Machine-learning estimates for known or invented materials (not calculations).

ML-r²SCAN+rVV10 run on Hf1 K2 Li2 S4 in C2/m finished: shear modulus = 26.7 GPa
ML-DFT-r2SCAN run on Sc3AsGa2 in P63/mmc finished: shear modulus = 45.6 GPa
ML-r²SCAN+rVV10 run on CsPt6Te2 in Fmmm finished: shear modulus = 24.2 GPa
ML-DFT-r2SCAN run on C1 Ce2 N2 Y1 in P-3m1 finished: shear modulus = 84 GPa